# Learned estimates of DFT results for possibly hypothetical materials (not simulated directly)

[ML-r2SCAN+rVV10 with HSE06 band edges] MnAs2Te4 [C2/m], Te on Mn's site, in the growth that favours it most (remark: further charges may be stable): defect formation energy at mid-gap = 0.9 eV
[ML-r²SCAN] Rh₂Si₂Y₃ [Pbcm]: predicted band gap = 0.0 eV
[ML-HSE06] Ga₂₃O₃₄Tl [Amm2] (remark: without LO-TO splitting): top zone-centre optical mode = 847 cm^-1
[ML-r2SCAN+rVV10 with HSE06 band edges] CuAu₃(100) (Pm3̄m)/Ga₂AsP(100) (P4̄m2) [zincblende (110)] Schottky contact (remark: this method failed a lab check): electron injection barrier = 1.2 eV